Throughout this document, values are a machine-learned model's estimates of what the named functional would produce, not calculations or measurements. Some random noise has been added.

ML-HSE06 puts the pair binding energy (neutral charge states, negative if unbound) for a defect pair in zinc-blende GaSb with one W atom in an interstitial position next to a single Hf atom replacing Ga at 1.24 eV.
The ML-HSE06 binding energy (cost of moving the two defects far apart, all species neutral) for germanium containing a substitutional Ni atom and Mg substituting for Ge as nearest neighbours is 1.16 eV.
When the ZrOs/Si(001) interface with B at an interstitial site (remark: an idealized interface) is treated with ML-r2SCAN, the segregation energy per atom (most stable interface position minus a position inside the semiconductor) is -3.4 eV.
The ML-HSE06 defect-defect binding energy for the Cd_Y substitutional defect with substitutional In on the Y site as its nearest neighbour in Y2O3 (Ia-3) (remark: all defects neutral) is 0.48 eV.
The ML-HSE06 neutral-pair binding energy (positive when the pair is more stable than its separate neutral parts) for the nearest-neighbour configuration of substitutional Ca and a single O atom replacing Ge in germanium is about 3.14 eV.
As for Na at an interstitial site paired with a single Ga atom replacing La at nearest-neighbour distance in rhombohedral LaAlO3, the defect-pair binding energy (all species neutral, positive for attraction) with ML-HSE06 comes out at about 3.3 eV.
What does ML-r2SCAN give for the segregation energy per dopant atom of the O_i defect located at the SiGe(110)/LaGe boundary (remark: an idealized interface)? -3.48 eV.
Evaluating the work of adhesion (energy per area to part the interface into relaxed surfaces, leaving the impurity where the energy is lower) for Pd(111) deposited over C at a coverage of 0.86 ML on Ta2C(01-12) (anti-CdI2 structure) (remark: this method has passed no lab check, and failed one on pairs that react) with ML-r2SCAN+rVV10 gives about 2.7 J/m2.
